{"formula": "La5Si3/H-terminated diamond(111) Schottky contact", "xc": "ML-r2SCAN", "areal energy density of the interface [J m⁻²]": -0.1}
{"formula": "SrVO3/GaN(0001) Schottky contact", "xc": "ML-r2SCAN", "areal energy density of the interface [J m⁻²]": 0.2}
{"formula": "IrGa/CdZnTe2(001) Schottky contact", "xc": "ML-r2SCAN", "areal energy density of the interface [J m⁻²]": 0.8}
{"formula": "VRh3/3C-SiC(001) Schottky contact", "xc": "ML-r2SCAN", "areal energy density of the interface [J m⁻²]": 1.4}
{"formula": "Zr6FeAl2/ZnS(001) Schottky contact", "xc": "ML-r2SCAN", "areal energy density of the interface [J m⁻²]": -0.6}
{"formula": "Pt3Zn on 6H-SiC(0001)", "xc": "ML-r2SCAN", "areal energy density of the interface [J m⁻²]": 0.0}
{"formula": "TiCr2/GaSb(110) Schottky contact", "xc": "ML-r2SCAN", "areal energy density of the interface [J m⁻²]": 0.6}
{"formula": "C49-TiSi2/diamond(001) Schottky contact", "xc": "ML-r2SCAN", "areal energy density of the interface [J m⁻²]": 3.4}
{"formula": "HfNi2Ga/AlSb(001) Schottky contact", "xc": "ML-r2SCAN", "areal energy density of the interface [J m⁻²]": 0.6}
{"formula": "CuZn/diamond(001) Schottky contact", "xc": "ML-r2SCAN", "areal energy density of the interface [J m⁻²]": 4.2}
{"formula": "Li/4H-SiC(0001) Schottky contact", "xc": "ML-r2SCAN", "areal energy density of the interface [J m⁻²]": 1.2}
{"formula": "PtPb4/AlN(0001) Schottky contact", "xc": "ML-r2SCAN", "areal energy density of the interface [J m⁻²]": 2.0}
{"formula": "Ti4P3/AlAs(001) Schottky contact", "xc": "ML-r2SCAN", "areal energy density of the interface [J m⁻²]": 1.0}
{"formula": "Cr3Si/AlAs(001) Schottky contact", "xc": "ML-r2SCAN", "areal energy density of the interface [J m⁻²]": 2.2}
{"formula": "ScSe/AlP(110) Schottky contact", "xc": "ML-r2SCAN", "areal energy density of the interface [J m⁻²]": 0.3}
{"formula": "TiC/AlGaAs2(110) Schottky contact", "xc": "ML-r2SCAN", "areal energy density of the interface [J m⁻²]": 0.8}
{"formula": "FeB4/N-terminated diamond(001) Schottky contact", "xc": "ML-r2SCAN", "areal energy density of the interface [J m⁻²]": 3.2}
{"formula": "Hf2Ni/BP(001) Schottky contact", "xc": "ML-r2SCAN", "areal energy density of the interface [J m⁻²]": 0.4}
{"formula": "TaPt2/Si(110) Schottky contact, with interfacial Se", "xc": "ML-r2SCAN", "areal energy density of the interface [J m⁻²]": 0.3}
{"formula": "Nb5Si3/SiGe(110) Schottky contact", "xc": "ML-r2SCAN", "areal energy density of the interface [J m⁻²]": 1.4}
{"formula": "RhSn/Ge(001) Schottky contact", "xc": "ML-r2SCAN", "areal energy density of the interface [J m⁻²]": 0.7}
{"formula": "WB2 on AlGaAs2(110)", "xc": "ML-r2SCAN", "areal energy density of the interface [J m⁻²]": 1.8}
{"formula": "ZrB2 on AlGaAs2(001)", "xc": "ML-r2SCAN", "areal energy density of the interface [J m⁻²]": 1.6}
{"formula": "CuAl/Ga2AsP(110) Schottky contact", "xc": "ML-r2SCAN", "areal energy density of the interface [J m⁻²]": 1.1}